A fitted model's guesses for possibly hypothetical materials.

[ML-r²SCAN] perovskite HfBaS3, neutral hafnium vacancy, Hf-rich chemical potentials: ΔE_f = 7.89 eV
[ML-r²SCAN] GaPN2 (I-42d, #122), neutral nitrogen vacancy, N-rich chemical potentials: ΔE_f = 2.83 eV
[ML-r²SCAN] NaLiPuS3 (P21/m), neutral Na vacancy, Na-rich: ΔE_f = 3.50 eV
[ML-r²SCAN] ZnCr2Se4 (Amm2), neutral Se vacancy, Se-rich: ΔE_f = 2.82 eV
[ML-r²SCAN] LaHfPt intermetallic (I4/mmm, #139), neutral lanthanum vacancy, La-rich chemical potentials: ΔE_f = 2.58 eV
[ML-r²SCAN] CaNiPt4 intermetallic (Cmmm, #65), neutral nickel vacancy, Ni-rich chemical potentials: ΔE_f = 1.07 eV
[ML-r²SCAN] Ga2Ca3As2S2 (R-3m, #166), neutral sulfur vacancy, S-rich chemical potentials: ΔE_f = 5.45 eV
[ML-PBEsol] LuAsO2 (R-3m, #166), neutral oxygen vacancy, O-rich chemical potentials: ΔE_f = 4.52 eV
[ML-r²SCAN] BaGa4O7 (C2/c), neutral Ba vacancy, Ba-rich: ΔE_f = 11.10 eV
[ML-r²SCAN] RbIr2 intermetallic (P4_132, #213), neutral iridium vacancy, Ir-rich chemical potentials: ΔE_f = 0.58 eV
[ML-r2SCAN+rVV10] Rb2AgTaS4 (rubidium silver tantalum sulfide) (Fddd, #70), neutral silver vacancy, Ag-rich chemical potentials: ΔE_f = 1.67 eV
[ML-r²SCAN] Lu6Si4O17 (P2/c, #13), neutral oxygen vacancy, O-rich chemical potentials: ΔE_f = 5.95 eV
[ML-r²SCAN] Tb5YN4 (terbium yttrium nitride) (P-3m1, #164), neutral nitrogen vacancy, N-rich chemical potentials: ΔE_f = 4.43 eV
[ML-r²SCAN] Ti4GaIn2 intermetallic (Cmcm, #63), neutral indium vacancy, In-rich chemical potentials: ΔE_f = 2.54 eV
[ML-r²SCAN] MnIrSi (manganese iridium silicide) (Pnma, #62), neutral manganese vacancy, Mn-rich chemical potentials: ΔE_f = 1.84 eV
[ML-r²SCAN] Y3SrAg8 intermetallic (R3m, #160), neutral silver vacancy, Ag-rich chemical potentials: ΔE_f = 1.07 eV
[ML-r²SCAN] Y2In intermetallic (P6_3/mmc, #194), neutral indium vacancy, In-rich chemical potentials: ΔE_f = 2.85 eV
[ML-r2SCAN+rVV10] CsGdCdTe3 (cesium gadolinium cadmium telluride) (Cmcm, #63), neutral cadmium vacancy, Cd-rich chemical potentials: ΔE_f = 2.24 eV
[ML-r²SCAN] Sc2Cr3O12 (scandium chromium oxide) (Pbcn, #60), neutral oxygen vacancy, O-rich chemical potentials: ΔE_f = 3.37 eV
[ML-r2SCAN+rVV10] KAcTe2 (R-3m), neutral Te vacancy, Te-rich: ΔE_f = 4.62 eV
[ML-r²SCAN] K2CdSnTe4 (potassium cadmium tin telluride) (I-4, #82), neutral cadmium vacancy, Cd-rich chemical potentials: ΔE_f = 2.22 eV
[ML-r2SCAN+rVV10] Hg4H8N2O3 (P2_1/c, #14), neutral hydrogen vacancy, H-rich chemical potentials: ΔE_f = 1.92 eV
[ML-r²SCAN] Li3SbO4 (C2/c), neutral Li vacancy, Li-rich: ΔE_f = 5.32 eV
[ML-r²SCAN] Ta3GaN (Pm-3m), neutral Ga vacancy, Ga-rich: ΔE_f = 1.12 eV
[ML-r²SCAN] Ba3In2Ga2Ag4 intermetallic (Pmmn, #59), neutral barium vacancy, Ba-rich chemical potentials: ΔE_f = 2.61 eV
[ML-r²SCAN] GeO2 (P4_2/mnm, #136), neutral oxygen vacancy, O-rich chemical potentials: ΔE_f = 5.05 eV
[ML-r²SCAN] Mn2ZrS4 (manganese zirconium sulfide) (P4_122, #91), neutral zirconium vacancy, Zr-rich chemical potentials: ΔE_f = 7.33 eV
[ML-r2SCAN+U] NaMoO3 (P21/c), neutral Na vacancy, Na-rich: ΔE_f = 2.68 eV
[ML-r²SCAN] BaAgAl2 intermetallic (Cmcm, #63), neutral silver vacancy, Ag-rich chemical potentials: ΔE_f = 1.26 eV
[ML-r²SCAN] CaAu11Ga intermetallic (C2/m, #12), neutral calcium vacancy, Ca-rich chemical potentials: ΔE_f = 3.54 eV
[ML-r²SCAN] perovskite RhDyO3, neutral oxygen vacancy, O-rich chemical potentials: ΔE_f = 3.90 eV
[ML-r²SCAN] SbU3N2 (P6_3/mmc, #194), neutral uranium vacancy, U-rich chemical potentials: ΔE_f = 1.53 eV